According to ML-DD-r²SCANH with spin-orbit coupling, TiCN3H6Br3 (space group P21/c) has a predicted band gap of 4.37 eV.

At the ML-HSE level, Ca3Mg3Sn2GeAs6 (space group Cmc21) shows a predicted band gap of 0.50 eV.

According to ML-HSE, MgThO3 (space group Pnma) has a predicted band gap of 6.22 eV.

According to ML-HSE, Ca5In2As6 (space group Pbam) has a predicted band gap of 0.82 eV.

According to ML-HSE, Yb6Y10Sc4Si5Sn5C5 (space group Cm) has a predicted band gap of 0.00 eV.

At the ML-DD-r²SCANH with spin-orbit coupling level, YAl3As4O16 (space group P-1) shows a predicted band gap of 7.52 eV.

According to ML-G0W0 with spin-orbit coupling, NaAlGeSe4 (space group I-4) has a predicted band gap of 3.69 eV.

According to ML-G0W0 with spin-orbit coupling, CsZr2PH2O8 (space group P21) has a predicted band gap of 7.35 eV.